Estimates from a network trained on simulations for real and hypothetical materials:

ML-r²SCAN predicts that BaCd2Sn3O9 (C2, no. 5) has an estimated band-gap energy of 1.69 eV. ML-r²SCAN+rVV10 gives radium(110) [Im-3m] on a Zr2Ni(211) [I4/mcm] substrate, coincidence cell 3 (remark: this method failed a lab check) a work of separation of 1.48 J m⁻².